Learned estimates of DFT results for known or invented materials.

Formula & Symmetry & Method & Remark & Result \\
\hline
glassy 48.2Al$_2$O$_3$–33.6B$_2$O$_3$–18.2GeO$_2$ (mol%) & - & ML-r2SCAN+rVV10 & a learned potential made the glass & formation energy per atom -2.8 eV/atom \\
Bi23Ge2SbO40 & P1 & ML-HSE06 & - & electronic contribution to the dielectric constant 5.1 \\